Machine-learning estimates, not calculations

{"formula": "monoclinic HfO2", "case": "Be_i-H_i pair", "xc": "surrogate HSE06", "Fermi-level-dependent binding energy at mid-gap [eV]": -0.31}
{"formula": "α-Al2O3", "case": "nearest-neighbour pair of Ca occupying one Al site and substitutional Fe on the Al site", "xc": "ML-HSE06", "binding energy (positive if they attract) (Ca_Al(-1) + Fe_Al(-1) → Ca_Al–Fe_Al(-2)) [eV]": -0.31}
{"formula": "cubic GaAs", "case": "Sr on Ga's site next to interstitial Li", "xc": "estimated HSE06", "binding energy (Fermi level at the conduction band's bottom) [eV]": 0.49}
{"formula": "3C-SiC", "sg": "F-43m", "case": "P at a Si site next to a F atom at an interstitial site", "xc": "ML-predicted HSE06", "binding energy, neutral complex from neutral partners [eV]": 2.64}